ML estimates for materials that may not exist

Compound & Space group & System & Method & Remark & Result \\
\hline
tetragonal DyScGa$_{2}$Ag$_{4}$Te$_{8}$ & I$\bar{4}$ & - & ML-r2SCAN+rVV10 and r2SCAN & - & highest thickness-shear piezoelectric coupling K² 1.1 % \\
orthorhombic Fe$_{4}$Sn$_{9}$C & Cmce & - & ML-r²SCAN & probably metallic, and in good metals electrons carry most of the heat & minimum lattice thermal conductivity κ$_{min}$ 0.629 W m-1 K-1 \\
tetragonal ZnSiP$_{2}$ & I$\bar{4}$2d & - & ML-r²SCAN & - & vibrational free energy at 600 K -77 meV atom⁻¹ \\
triclinic Li$_{3}$(NO$_{3}$)$_{2}$(SCN) & P$\bar{1}$ & - & ML-r2SCAN shifted to the HSE06 gap & - & photon energy hν at the 1 per micron onset of direct absorption 4.93 eV \\
YPtP & F-43m & Y vacancy & ML-r2SCAN with HSE06 band edges & further charges may be stable & trap depth E$_{c}$ − E$_{t}$ (0/1-) 0.65 eV \\
monoclinic Ir$_{2}$NiFeO$_{6}$ & P2$_{1}$/c & - & ML-r2SCAN+U & - & FM stabilisation energy against the most favourable competing order -18 meV per magnetic atom \\
tetragonal CaYS$_{2}$ & P4/mmm & - & ML-r²SCAN & - & density ρ 3.64 g cm⁻³ \\
Ga3Si4 & Pnma & (011) surface & ML-r²SCAN & - & isotropic surface stress f (tensile positive) 0.35 N/m \\